Estimates, from a fitted model

For each compound: ML-estimated second-order elastic constant C44 [GPa]; ML-estimated bulk modulus K [GPa]
Ru0.7Ta0.3 | 104 285
Fe0.1Mn0.9 | 116 114
Ge0.8Si0.2O2 | 41.2 58
Co0.41Mn0.59 | 106 131
SrAgBr3 | 8.2 26.4
Nb0.2Mo0.8 | 96 245
CsSbBr4 | 6.3 10.9
hexagonal calcium monophosphide (CaP) [P63/mmc, hexagonal] | 35.1 56
Fe0.46Co0.54 | 128 186
AgCaBr3 | 8.0 24.2
Sb7Pd3 | 27.5 95
Ca2.99Mg0.01Al0.01Fe1.99Si3O12 | 83 156
BaSn2.66In0.34 | 20.8 35.1
Re7Pd3 | 172 312
LiCu | 30.5 46.6
Zr0.97Ti0.03Co2 | 83 174